Surrogate-model predictions

Within ML-estimated r2SCAN, substitutional S on the F sublattice diffusing with a F vacancy with charge +2 in CaF2 in Fm-3m (fluorite-type) is found to have a migration barrier of 1.75 eV.

The +4 state of diffusing Mo interstitials in In2O3 (bixbyite) was studied in ML-predicted r2SCAN, where its hopping barrier for long-range diffusion equals 1.63 eV.

Within ML-predicted r2SCAN, interstitial Ca in charge state +2 in MoS2 (bulk 2H) is found to have a migration barrier of 1.4 eV.

Mobile interstitial Pd in charge state 0 in GaAs in F-43m (zinc-blende) was studied in ML-estimated r2SCAN, where its migration barrier equals 0.29 eV.

Within ML-predicted r2SCAN, diffusing Ge interstitials in the -2 charge state in Al2O3 in C2/m (θ-phase) is found to have an activation energy for migration of 0.66 eV.

Within ML-estimated HSE06, nitrogen migration by the vacancy mechanism in ZnO in P63mc (wurtzite, on O's site, paired with a vacancy of O, charge -1) is found to have a migration energy of 2.84 eV.

Within ML-r2SCAN, Ti_int, q = +1 in SnO2 in P42/mnm (rutile) is found to have a rate-limiting migration barrier of 0.96 eV.

Au on interstitial sites carrying total charge +1 in Cu2O in Pn-3m (cuprite) was studied in ML-predicted r2SCAN, where its long-range migration barrier equals 0.52 eV.